# Predictions of a model fitted to DFT for known or invented materials

formula	method	remark	Schottky barrier to the conduction band [eV]
SrTiO$_{3}$(100) covered by Pt$_{2}$Si(101)	ML-r²SCAN+rVV10 with HSE06 band edges	this method failed a lab check	0.6
KNbO$_{3}$(010) covered by TiGe$_{2}$(001)	ML-r²SCAN+rVV10 with HSE06 band edges	this method failed a lab check	-0.1
I4/mmm In(110) on R-3 Y6WO12(10-11)	ML-r²SCAN+rVV10 with HSE06 band edges	this method failed a lab check	0.5
LiTaO$_{3}$(11$\bar{2}$0) covered by Ta$_{2}$Ni(211)	ML-r²SCAN+rVV10 with HSE06 band edges	this method failed a lab check	0.9
HfO$_{2}$(001) [Pbca] covered by Ti$_{3}$AlN(110)	ML-r²SCAN+rVV10 with HSE06 band edges	this method failed a lab check	1.2
CaO(100) covered by NbIr$_{3}$(100)	ML-r²SCAN+rVV10 with HSE06 band edges	this method failed a lab check	1.6
LaN(100) covered by ScAl$_{3}$(100)	ML-r²SCAN+rVV10 with HSE06 band edges	this method failed a lab check	-0.5
P6222 NbSi2(0001) on Pbcm TlF(100)	ML-r²SCAN+rVV10 with HSE06 band edges	this method failed a lab check	0.6
Rh$_{2}$O$_{3}$(100) covered by PrPt$_{2}$(100)	ML-r²SCAN+rVV10 with HSE06 band edges	this method failed a lab check; 4f levels left out	1.1
AgAlSe$_{2}$(101) covered by AcH$_{2}$(110)	ML-r²SCAN+rVV10 with HSE06 band edges	this method failed a lab check	0.2
trigonal GeO$_{2}$(10$\bar{1}$1) covered by Pd$_{2}$B(101)	ML-r²SCAN+rVV10 with HSE06 band edges	this method failed a lab check	1.4
Ca$_{2}$Nb$_{2}$O$_{7}$(110) covered by BiTi$_{8}$O$_{7}$(010)	ML-r²SCAN+rVV10 with HSE06 band edges	this method failed a lab check	0.3
cubic GaN(110) covered by Au(110)	ML-r²SCAN+rVV10 with HSE06 band edges	this method failed a lab check	1.2
HfSiO$_{4}$(110) covered by Ti(0001)	ML-r²SCAN+rVV10 with HSE06 band edges	this method failed a lab check	1.9
Fm-3m HfC(100) on C2 BaTi2O5(10-1), fit 2	ML-r²SCAN+rVV10 with HSE06 band edges	this method failed a lab check	0.6
rhombohedral Ga$_{2}$O$_{3}$(0001) covered by AlTi$_{4}$N$_{3}$(0001)	ML-r²SCAN+rVV10 with HSE06 band edges	this method failed a lab check	0.2
hexagonal MoTe$_{2}$(0001) covered by TiSi$_{2}$(010) [Fddd]	ML-r²SCAN+rVV10 with HSE06 band edges	this method failed a lab check	0.4
P-6m2 MoP(10-10) on Pnma Sr2Ge(001)	ML-r²SCAN+rVV10 with HSE06 band edges	this method failed a lab check	0.5
MgO(100) covered by Zr$_{5}$Al$_{3}$C(10$\bar{1}$0), fit 2	ML-r²SCAN+rVV10 with HSE06 band edges	this method failed a lab check	2.8
Pm-3m Cu3Au(100) on P-62m SrAs(10-10)	ML-r²SCAN+rVV10 with HSE06 band edges	this method failed a lab check	0.0
Zn$_{2}$SiO$_{4}$(11$\bar{2}$0) covered by monoclinic MoTe$_{2}$(001)	ML-r²SCAN+rVV10 with HSE06 band edges	this method failed a lab check	1.4
P63/mmc V2AlC(0001) on Pm-3m BaZrO3(100)	ML-r²SCAN+rVV10 with HSE06 band edges	this method failed a lab check	0.7
cubic ZnS(100) covered by Nb$_{3}$Te$_{4}$(11$\bar{2}$0)	ML-r²SCAN+rVV10 with HSE06 band edges	this method failed a lab check	1.7
AlSb(110) covered by VRh$_{3}$(100)	ML-r²SCAN+rVV10 with HSE06 band edges	this method failed a lab check	1.0
MgMoO$_{4}$(110) covered by V$_{2}$AlC(10$\bar{1}$0)	ML-r²SCAN+rVV10 with HSE06 band edges	this method failed a lab check	0.8
Pm-3m PrMg(100) on P63/mmc MoS2(0001)	ML-r²SCAN+rVV10 with HSE06 band edges	this method failed a lab check; 4f levels left out	0.5
CuInS$_{2}$(110) covered by Pt(111)	ML-r²SCAN+rVV10 with HSE06 band edges	this method failed a lab check	0.1
Fm-3m NbN(100) on P-3m1 TiS2(0001)	ML-r²SCAN+rVV10 with HSE06 band edges	this method failed a lab check	0.2
monoclinic HfO$_{2}$(10$\bar{1}$) covered by ScAl$_{3}$(110)	ML-r²SCAN+rVV10 with HSE06 band edges	this method failed a lab check	1.3
Sr$_{3}$GeO(010) covered by HfN(100)	ML-r²SCAN+rVV10 with HSE06 band edges	this method failed a lab check	0.6
CdP$_{2}$(100) covered by CuAl$_{2}$(110)	ML-r²SCAN+rVV10 with HSE06 band edges	this method failed a lab check	1.0
Ga$_{2}$AsP(100) [zincblende (110)] covered by Zr(0001), fit 2	ML-r²SCAN+rVV10 with HSE06 band edges	this method failed a lab check	0.9